Estimated by a model fitted to DFT

Crystal & Functional & W$_{sep}$ [J m-2] \\
\hline
Ta$_{4}$AlC$_{3}$(0001)/Co$_{2}$B(110) junction & estimated r²SCAN+rVV10 & 5.27 \\